ML-r²SCAN predicts that Li3Fe2CrO6 (C2/m) (remark: without LO-TO splitting) has a top zone-centre optical mode of 617 cm⁻¹. ML-r²SCAN predicts that amorphous In2O3–SnO2–SiO2–HfO2 (21.2 mol% In2O3, 35.2 mol% SnO2, 21.8 mol% SiO2, 21.8 mol% HfO2) (remark: a learned potential made the glass) has a static dielectric constant of 14. ML-r2SCAN+rVV10 with HSE06 band edges predicts that a C(100) (Fd-3m)/CsGaO(010) (Cmcm) stack, fit 3 has a valence band discontinuity ΔE_v (positive if higher in the film) of -1.7 eV. ML-r2SCAN+rVV10 predicts that tetragonal Cd6TlSb4I3(110) surface (I-4m2) has an ionization potential of 5.1 eV.